Output of a DFT surrogate for materials that may not exist.

Within ML-r2SCAN+rVV10 with HSE06 band edges, the CoSi2(110)–single-layer GeS interface (remark: this method failed a lab check) is found to have an electron barrier height of 1.23 eV.
Within ML-r2SCAN+rVV10 with HSE06 band edges, the TaS2–single-layer HfSe2 interface (remark: this method failed a lab check) is found to have an electron barrier height of 1.14 eV.
Within ML-r2SCAN+rVV10 with HSE06 band edges, the Mo(111)–single-layer h-BN interface (remark: this method failed a lab check) is found to have an electron barrier height of 1.89 eV.
the Ru(0001)–single-layer GeSe interface was studied in ML-r2SCAN+rVV10 with HSE06 band edges (remark: this method failed a lab check), where its electron barrier height equals 0.81 eV.
the Nb(110)–single-layer ZrNCl interface was studied in ML-r2SCAN+rVV10 with HSE06 band edges (remark: this method failed a lab check), where its electron barrier height equals -0.15 eV.
Within ML-r2SCAN+rVV10 with HSE06 band edges, the Cd(0001)–single-layer α-In2Se3 (tetrahedral In down) interface (remark: this method failed a lab check) is found to have an electron barrier height of 0.08 eV.
Within ML-r2SCAN+rVV10 with HSE06 band edges, the NiTe2–single-layer h-BN interface (remark: this method failed a lab check) is found to have an electron barrier height of 3.41 eV.
Within ML-r2SCAN+rVV10 with HSE06 band edges, the VSe2–single-layer SnSe interface (remark: this method failed a lab check) is found to have an electron barrier height of 1.46 eV.
Within ML-r2SCAN+rVV10 with HSE06 band edges, the Bi(01-12)–single-layer SnS interface (remark: this method failed a lab check) is found to have an electron barrier height of 1.01 eV.
the graphite–single-layer MoS2 interface was studied in ML-r2SCAN+rVV10 with HSE06 band edges (remark: this method failed a lab check), where its electron barrier height equals 0.37 eV.
the Sn(101)–single-layer BiOBr interface was studied in ML-r2SCAN+rVV10 with HSE06 band edges (remark: this method failed a lab check), where its electron barrier height equals -0.35 eV.
monolayer TiS3 on TiC(100) was studied in ML-r2SCAN+rVV10 with HSE06 band edges (remark: this method failed a lab check), where its electron barrier height equals 0.24 eV.
Within ML-r2SCAN+rVV10 with HSE06 band edges, the In(101)–single-layer PbI2 interface (remark: this method failed a lab check) is found to have an electron barrier height of -0.26 eV.
monolayer Bi2Se3 on Bi(01-12) was studied in ML-r2SCAN+rVV10 with HSE06 band edges (remark: this method failed a lab check), where its electron barrier height equals -0.75 eV.
the TiSe2–single-layer WS2 interface was studied in ML-r2SCAN+rVV10 with HSE06 band edges (remark: this method failed a lab check), where its electron barrier height equals 1.60 eV.
monolayer MoSSe (S side down) on VN(100) was studied in ML-r2SCAN+rVV10 with HSE06 band edges (remark: this method failed a lab check), where its electron barrier height equals 0.20 eV.